Compound & Theory & Remark & n-type SBH [eV] \\
\hline
P63/mmc Mg(0001) on P3121 AlAsO4(01-12), fit 3 & ML-r2SCAN+rVV10 with HSE06 band edges & this method failed a lab check & 0.81 \\
Cu (111) [Fm3̄m]/Sm₂O₂Se (011̄1) [P3̄m1] & ML-r2SCAN+rVV10 with HSE06 band edges & this method failed a lab check; 4f levels left out & 1.21 \\
I41/amd Sn(101) on P42/m La2Pd2O5(110) & ML-r2SCAN+rVV10 with HSE06 band edges & this method failed a lab check & 0.73 \\
TiSi₂ (010) [Cmcm]/BaO (100) [Fm3̄m] & ML-r2SCAN+rVV10 with HSE06 band edges & this method failed a lab check & 0.22 \\
P6/mmm MgB2(10-10) on F-43m InP(110) & ML-r2SCAN+rVV10 with HSE06 band edges & this method failed a lab check & 0.28 \\
W₂C (101) [Pbcn]/K₃Sb (110) [Fm3̄m], lattice match 3 & ML-r2SCAN+rVV10 with HSE06 band edges & this method failed a lab check & 0.13 \\
Mo₃Ga (111) [Pm3̄n]/GaAs (110) [F4̄3m] & ML-r2SCAN+rVV10 with HSE06 band edges & this method failed a lab check & 0.71 \\
As (0001) [R3̄m]/PbZrO₃ (100) [Pbam], lattice match 4 & ML-r2SCAN+rVV10 with HSE06 band edges & this method failed a lab check & 1.97 \\